- SrScAgPo2Te [No. 1]: ML-r2SCAN+rVV10 hole mass 0.4 m_e
- Cu2In2SeS3 [No. 5]: ML-r²SCAN hole mass 0.9 m_e
- CaUFeF9 [No. 14]: ML-r2SCAN+U hole mass 43 m_e
- Zn3FeMo9F64 [No. 36]: ML-r2SCAN+U hole mass 25 m_e
- BaInAlSe4 [No. 125]: ML-r2SCAN+rVV10, without spin-orbit coupling, averaged at 300 K, over all directions mean hole mass 1.1 mₑ
- C10H14O4Pd [No. 14]: ML-r2SCAN+rVV10 hole mass 7 m_e
- C6H3FeRe2O5 [No. 15]: ML-r2SCAN+rVV10 hole mass 14 m_e
- HfTiGeB3O10 [No. 147]: ML-r²SCAN hole mass 21 m_e
- Fr3ScSb2 [Ibam]: ML-r2SCAN+rVV10 hole mass 0.7 m_e
- C10H10Ag3N3O12Se2 [No. 7]: ML-r2SCAN+rVV10 hole mass 7 m_e
- Tl2Mo2O5(SeO3)2 [No. 15]: ML-r²SCAN hole mass 3 m_e
- PbCH5OI3 [No. 6]: ML-r²SCAN hole mass 0.4 m_e
- PdGa7Rh8F48 [P-1]: ML-r²SCAN hole mass 22 m_e
- BaSeO4 [No. 60]: ML-r²SCAN hole mass 6 m_e
- Rb2TaI2Cl2F2 [F222]: ML-r2SCAN+rVV10 hole mass 14 m_e
- HgMn6O13 [P-1]: ML-r2SCAN+U hole mass 7 m_e
- ErCrO3 [Pnma]: ML-r2SCAN+U hole mass 4 m_e
- Si8Hg6Ge4Mo3O39 [No. 8]: ML-r²SCAN hole mass 5 m_e
- YAgPbS4 [No. 74]: ML-r²SCAN hole mass 0.9 m_e
- ScNbO4 [No. 30]: ML-r²SCAN hole mass 4 m_e
- ZnSn2SiO5 [No. 5]: ML-r2SCAN+rVV10 hole mass 1.4 m_e
- Y4P6N12Te [I-43m]: ML-r²SCAN hole mass 2.2 m_e
- Nd8AlCr7O24 [P-1]: ML-r2SCAN+U, averaged at 300 K mean hole mass 6 mₑ
- Li5MnN4 [No. 59]: ML-r²SCAN hole mass 1.7 m_e